{"compound": "MgSc2S3", "space_group": "Immm", "method": "ML-DFT-r2SCAN", "bulk modulus B0 [GPa]": 95}
{"compound": "In7AlAs8", "space_group": "F-43m", "system": "interstitial H", "method": "an ML model of the study of a defect (r2SCAN+rVV10, against HSE06's band edges)", "remark": "further charges may be stable", "defect formation energy at mid-gap under the most favorable growth conditions [eV]": 1.59}
{"compound": "melt-quenched amorphous Ta–Zn–Ge–Te (31 at.% Ta, 11 at.% Zn, 28 at.% Ge and 30 at.% Te)", "method": "ML-r2SCAN+rVV10", "remark": "a learned potential made the glass", "energy of formation [eV/atom]": -0.10}
{"compound": "ZrMo2 on β-Ga2O3(-201)", "method": "ML-r2SCAN with HSE06 band edges", "remark": "this method failed a lab check", "barrier height ΦBn [eV]": -0.09}
{"compound": "K2CeSc2Se6", "space_group": "No. 12", "method": "ML-r2SCAN+rVV10", "E_f [eV/atom]": -1.86}
{"compound": "PbSn2B6N6Te", "space_group": "No. 143", "method": "ML-DFT-HSE06", "predicted energy band gap [eV]": 0.95}
{"compound": "BaCa4Se5", "space_group": "R-3m", "system": "(10-14) surface, from the bulk band edges", "method": "ML-DFT-HSE06", "ionization potential (IP) [eV]": 4.94}
{"compound": "amorphous La51Zr30Y19 oxide", "method": "ML-r2SCAN+rVV10", "remark": "a learned potential made the glass", "Young's modulus [GPa]": 98}